Estimates for ideal, clean interfaces

ML-estimated r2SCAN+rVV10 run on Pm-3m TmTl(110) on Cmcm Hf3AlN(010) finished: work of separation = 2.9 J/m²
ML-estimated r2SCAN+rVV10 run on cubic Mo₃Si(111)/rhombohedral RbHoO₂(0001) (remark: this method failed a lab check: work of separation) finished: work of separation = 0.5 J/m²
ML-estimated r2SCAN+rVV10 run on bcc Nb(100)/tetragonal TiH₂(112) finished: work of separation = 2.8 J/m²
ML-estimated r2SCAN+rVV10 run on tetragonal Cu₂CdGeSe₄(001)/tetragonal LiOH(001) finished: work of separation = 0.2 J/m²
ML-estimated r2SCAN+rVV10 run on Pm-3m YbPd(110) on I4/mcm CuAl2(110) finished: work of separation = 2.5 J/m²
ML-estimated r2SCAN+rVV10 run on α-V₂C(010)/B2 TiTc(110) finished: work of separation = 5 J/m²
ML-estimated r2SCAN+rVV10 run on hexagonal Mg(101̄0)/L12 VIr₃(111) finished: work of separation = 3.2 J/m²
ML-estimated r2SCAN+rVV10 run on C15 YPt₂(111)/cubic CeO₂(110) (remark: this method failed a lab check: work of separation) finished: work of separation = 2.5 J/m²